Machine-learning estimates, not calculations

Within ML-estimated r2SCAN+rVV10, a HfIr3(110) [Pm-3m]/Co(0001) [P6_3/mmc] stack is found to have a separation work of 4.42 J/m2.

Within ML-estimated r2SCAN+rVV10, a Ca(111) [Fm-3m]/YZn(100) [Pm-3m] stack is found to have a separation work of 1.85 J/m2.

a LaSn3(110) [Pm-3m]/Bi(01-12) [R-3m] stack was studied in ML-estimated r2SCAN+rVV10, where its separation work equals 1.04 J/m2.

a Bi2Te2S(0001) [R-3m]/SrZn2P2(0001) [P-3m1] stack was studied in ML-estimated r2SCAN+rVV10, where its separation work equals 0.5 J/m2.